Machine-learning estimates, not calculations

crystal	symmetry	system	method	remark	result
ferroelectric orthorhombic HfO₂	-	Cu–Zr defect pair (Cuᵢ–Zr(Hf))	ML-HSE06	shallow levels aren't counted	E_c − ε(2+/+) 3.8 eV
diamond cubic Si	Fd-3m	interstitial Mn next to interstitial Na	surrogate HSE06	shallow levels aren't counted	donor ionization energy (+/0) 0.08 eV
GaN	-	Mn–La defect pair (Mn(Ga)–La(Ga))	estimated HSE06	shallow levels aren't counted	E_c − ε(2+/+) 2.81 eV
beta-Ga₂O₃	C2/m	Y–S defect pair (Y(Ga)–S(O))	ML-HSE06	shallow levels aren't counted	E_c − ε(2+/0) 2.47 eV